Properties predicted by machine learning for possibly hypothetical materials

[ML-r2SCAN] YBeAl (P-6m2): negative of the ratio of the real to the imaginary part of the permittivity at 633 nm = 0.34
[ML-r2SCAN] tetragonal Cu₂ScGe₂ (I4/mmm): negative of the ratio of the real to the imaginary part of the permittivity at 633 nm = 0.09
[ML-r2SCAN] rhombohedral Zn₁₀AuAg₄ (R3̄m): negative of the ratio of the real to the imaginary part of the permittivity at 633 nm = 0.88
[ML-r2SCAN] tetragonal Cu₃Ir₁₂W (P4/mmm): negative of the ratio of the real to the imaginary part of the permittivity at 633 nm = 0.54